Machine-learning estimates, not calculations

| Crystal | Symmetry | Case | Functional | Migration barrier [eV] |
|---|---|---|---|---|
| β-silicon nitride | - | interstitial Ti diffusion, q = +1 | ML-estimated r2SCAN meta-GGA | 0.9 |
| 4H-silicon carbide | - | interstitial S diffusion, q = -2 | ML-predicted r2SCAN meta-GGA | 1.59 |
| bixbyite yttrium oxide | - | diffusion of Y-site Ti via Y vacancies, q = -3 | ML-r2SCAN meta-GGA | 2.72 |
| Al2O3 | R-3c | P migration by the interstitial mechanism, corundum, charge +3 | estimated r2SCAN meta-GGA | 2.79 |
| rhombohedral yttrium oxyfluoride | - | interstitial Te diffusion, q = 0 | ML-predicted r2SCAN meta-GGA | 1.31 |